Surrogate-model predictions

With ML-estimated HSE06 hybrid DFT, we obtain for the P_Hf-Cd_Hf complex in monoclinic HfO₂ a complex binding energy (Cd_Hf (q = -2) + P_Hf (q = -3) -> (Cd_Hf–P_Hf) (q = -5), positive means attraction) of -0.7 eV.
Calculations on Na on Zr's site next to interstitial Cl in monoclinic ZrO2 [P21/c] with ML-HSE06 hybrid DFT yield a complex binding energy (E_F at the CBM, positive means attraction) of 0.24 eV.
With surrogate HSE06 hybrid DFT, we obtain for the V_O-Sr_Zr complex in ordered Hf₀.₅Zr₀.₅O₂ [Pc] (ordered alloy) a complex binding energy (Sr_Zr (q = -2) + V_O (q = 0) -> (Sr_Zr–V_O) (q = -2), positive means attraction) of 0.35 eV.
Calculations on the Liᵢ-As_Si complex in Si with estimated HSE06 hybrid DFT (remark: shallow levels aren't counted) yield a (2+/0) CTL above the VBM of 0.89 eV.
With estimated HSE06 hybrid DFT, we obtain for S on O's site next to interstitial Ni in β-Ga2O3 [C2/m] a complex binding energy (neutral pair from neutral constituents, positive means attraction) of 0.22 eV.
With ML-predicted HSE06 hybrid DFT, we obtain for the S_O-Al_Ga complex in GaInO₄Zn [P2/m] (ordered alloy) (remark: shallow levels aren't counted) a (2+/0) CTL above the VBM of 1.16 eV.
Calculations on the S_N-La_Ga complex in GaN with surrogate HSE06 hybrid DFT yield a complex binding energy (La_Ga (q = 0) + S_N (q = +1) -> (La_Ga–S_N) (q = +1), positive means attraction) of -0.11 eV.
With ML-HSE06 hybrid DFT, we obtain for the Sr_Al-Ca_Al complex in α-Al₂O₃ [R-3c] a complex binding energy (Ca_Al (q = 0) + Sr_Al (q = 0) -> (Ca_Al–Sr_Al) (q = 0), positive means attraction) of 0.93 eV.